Surrogate-model predictions

silicon, Sb_Si-K_i complex | estimated HSE06 | binding energy for Sb_Si(+1) + K_i(+1) + 2 e⁻ → Sb_Si–K_i(0): -0.12 eV
monoclinic HfO2, complex of an In atom occupying a Hf site and Nb substituting for Hf | estimated HSE06 (remark: shallow levels aren't counted) | thermodynamic -1/-2 level above the valence band: 4.74 eV
germanium, Te on Ge's site next to Zn on Ge's site | ML-HSE06 | binding energy, neutral complex from neutral partners: 2.95 eV
4H-SiC, Cl_Si-I_Si complex | ML-predicted HSE06 | binding energy with pair and constituents neutral: 1.59 eV
alpha-Al2O3, C_Al-Al_i pair | ML-predicted HSE06 | stabilization energy of the pair in C_Al(-3) + Al_i(+2) → C_Al–Al_i(-1): 7 eV
monoclinic ZrO2 [P21/c], C_Zr substitutional defect immediately neighbouring the Ba_Zr substitutional defect | ML-predicted HSE06 | binding energy (positive if they attract) (Ba_Zr(-2) + C_Zr(-2) → Ba_Zr–C_Zr(-4)): 0.42 eV
wurtzite GaN, Nb-on-Ga substitution paired with a single Te atom replacing N at nearest-neighbour distance | ML-HSE06 | complex binding energy with E_F at the valence band's top: -1 eV
wurtzite AlN [P63mc], B on Al's site next to K on Al's site | ML-estimated HSE06 | binding energy (positive if they attract) (B_Al(0) + K_Al(0) → B_Al–K_Al(0)): 1.27 eV